Values estimated by a neural network for possibly hypothetical materials (not calculations):

- rhombohedral BaTiO3(11-20) grown on cubic PbSe(100), coincidence cell 3: ML-r2SCAN+rVV10 with HSE06 band edges valence-band offset (BaTiO3 minus PbSe) -2.99 eV
- trigonal MgO2H2(0001) grown on cubic InAs(111)A: ML-r2SCAN+rVV10 with HSE06 band edges valence-band offset (MgO2H2 minus InAs) -2.59 eV